Q: What does ML-r²SCAN+rVV10 give for the BaF₂ (110) (fluorite structure)–Cu (111) interface (remark: this method failed a lab check)?
A: The contact angle is 142 deg.

Task: estimate the ML-r²SCAN shifted to the HSE06 gap result for KTl₂YF₆ (space group R3̄).
Answer: theoretical maximum power conversion efficiency of a 0.5 μm thick solar cell from direct absorption 0.0 %

Q: What does ML-r²SCAN+U give for KTl₃Fe(C₂O₄)₃ (space group C2/c)?
A: The Poisson ratio (ν) is 0.335.

Task: estimate the ML-r2SCAN meta-GGA result for La₂Mg₂Ag₃IrW (space group Cm).
Answer: reflectance at a wavelength of 450 nm 52.3 %

Q: What does ML-r²SCAN+rVV10 shifted to the HSE06 gap give for AgAl₃P₂S₂ (space group P4̄m2)?
A: The birefringence in the long-wavelength limit is 0.041.

Task: estimate the ML-r2SCAN meta-GGA result for CrPd₆Bi₅ (space group Cmmm).
Answer: volume 20.9 Å3/atom

Q: What does ML-r2SCAN meta-GGA give for Hf₅Sc₂Ti₅C₆ (space group C2/m)?
A: The 66 component of the elastic stiffness tensor in Voigt notation is 97.2 GPa.

Task: estimate the ML-r2SCAN meta-GGA result for TaNbCrW (space group P4mm).
Answer: longitudinal sound velocity 4.75 km s⁻¹